{"formula": "Si26.6Ca15.7O35.2N22.5 glass", "xc": "ML-r²SCAN+rVV10", "remark": "a learned potential made the glass", "modulus of elasticity [GPa]": 106}
{"formula": "ordered Hf0.5Ti0.5Ga4", "sg": "P4/nmm, No. 129", "xc": "ML-r2SCAN", "elastic shear modulus [GPa]": 46}
{"formula": "(310)-oriented Ca4Au3 surface", "sg": "I-43d, No. 220", "xc": "ML-r2SCAN", "surface energy [J/m²]": 0.7}
{"formula": "R-3m PdCoO2(01-15) with a Pm-3m NbIr3(111) overlayer", "xc": "ML-r²SCAN+rVV10", "remark": "this method failed a lab check", "interface separation energy [J/m²]": 3.4}